Estimated by a model fitted to DFT

1. baddeleyite-type HfO2, defect pair of substitutional Y on the Hf site and a vanadium interstitial defect: ML-estimated hybrid DFT (HSE06) (remark: shallow levels aren't counted) ε(2+/1+) − E_v 2.66 eV
2. sinoite (Si2N2O), defect pair of substitutional Al on the Si site and a Cl interstitial defect: estimated hybrid DFT (HSE06) binding energy of the complex (neutral defects, positive if bound) 2.91 eV